Predictions of a model fitted to DFT for possibly hypothetical materials

1L-Bi2Te3 on an Ag (110) electrode; ML-r2SCAN+rVV10; unrelaxed separation energy per unit area: 0.84 J/m^2
1L-HfSe2 on a Pd (110) electrode; ML-r2SCAN+rVV10; unrelaxed separation energy per unit area: 1.41 J/m^2
monolayer Bi2Te3 on PtTe2; ML-r2SCAN+rVV10; unrelaxed separation energy per unit area: 0.28 J/m^2
1L-BiOBr on a Ta2Se electrode; ML-r2SCAN+rVV10; unrelaxed separation energy per unit area: 0.27 J/m^2
1L-SnSe2 on an As (01-12) electrode; ML-r2SCAN+rVV10; unrelaxed separation energy per unit area: 0.35 J/m^2
monolayer MoSSe (Se side down) on Cu3Au(111); ML-r2SCAN+rVV10; unrelaxed separation energy per unit area: 0.75 J/m^2
1L-MoS2 on an IrTe2 electrode; ML-r2SCAN+rVV10; unrelaxed separation energy per unit area: 0.30 J/m^2
monolayer MoSSe (S side down) on Al(100); ML-r2SCAN+rVV10; unrelaxed separation energy per unit area: 0.49 J/m^2
1L-PtSe2 on an Au (111) electrode; ML-r2SCAN+rVV10; unrelaxed separation energy per unit area: 0.80 J/m^2
1L-GaTe on a MoSi2 (110) electrode; ML-r2SCAN+rVV10; unrelaxed separation energy per unit area: 0.81 J/m^2
1L-ZrS2 on a Cr (110) electrode; ML-r2SCAN+rVV10; unrelaxed separation energy per unit area: 2.90 J/m^2
1L-GaTe on a RhTe2 electrode; ML-r2SCAN+rVV10; unrelaxed separation energy per unit area: 0.28 J/m^2